Surrogate-model predictions

[ML-predicted r2SCAN+rVV10] LaRh(010) on top of ThCl₄(101) (remark: this method failed a lab check: work of separation): work of separation (WoS) = 0.63 J m⁻²
[ML-predicted r2SCAN+rVV10] P4/mmm CoPt(100) on Pn-3m Ag2O(110) (remark: this method failed a lab check: work of separation): work of separation (WoS) = 3.23 J m⁻²
[ML-predicted r2SCAN+rVV10] W₂C(010) on top of ThIr₅(11-21): work of separation (WoS) = 5.58 J m⁻²
[ML-predicted r2SCAN+rVV10] YbPd(110) on top of NbSe₂(0001): work of separation (WoS) = 1.88 J m⁻²
[ML-predicted r2SCAN+rVV10] TiB(001) on top of TiC(100): work of separation (WoS) = 4.9 J m⁻²
[ML-predicted r2SCAN+rVV10] δ-NbN(100) on top of CaCN₂(11-20) (remark: this method failed a lab check: work of separation): work of separation (WoS) = 1.08 J m⁻²
[ML-predicted r2SCAN+rVV10] ScGe(111) on top of NdPt₂(110): work of separation (WoS) = 2.82 J m⁻²
[ML-predicted r2SCAN+rVV10] cubic TaN(100) on top of YCuS₂(100) (remark: this method failed a lab check: work of separation): work of separation (WoS) = 0.95 J m⁻²
[ML-predicted r2SCAN+rVV10] NdPt₂(110) on top of ZnSiN₂(010) (remark: this method failed a lab check: work of separation): work of separation (WoS) = 2.28 J m⁻²
[ML-predicted r2SCAN+rVV10] NbC(100) on top of PrScO₃(100) (remark: this method failed a lab check: work of separation): work of separation (WoS) = 1.56 J m⁻²
[ML-predicted r2SCAN+rVV10] 1T'-MoTe₂(001) on top of YB₄(100): work of separation (WoS) = 0.87 J m⁻²
[ML-predicted r2SCAN+rVV10] Sr₃As₄(110) on top of RbAu(110): work of separation (WoS) = 0.73 J m⁻²
[ML-predicted r2SCAN+rVV10] ZrTe₃(10-1) on top of Mg₂Si(110) (remark: this method failed a lab check: work of separation): work of separation (WoS) = 1.1 J m⁻²
[ML-predicted r2SCAN+rVV10] SnO₂(100) on top of PrScO₃(001): work of separation (WoS) = 2.42 J m⁻²
[ML-predicted r2SCAN+rVV10] C2/c Ta6S(10-1) on P4/nmm LaCuOSe(101) (remark: this method failed a lab check: work of separation): work of separation (WoS) = 2.02 J m⁻²
[ML-predicted r2SCAN+rVV10] Sr₂Ru₃O₁₀(10-1) on top of SrSnO₃(010) (remark: this method failed a lab check: work of separation): work of separation (WoS) = 1.87 J m⁻²